Estimates from a network trained on simulations for materials that may not exist (not simulated directly).

BaCa7B8F40 (P-1)
functional: ML-r²SCAN
bulk modulus B: 44.1 GPa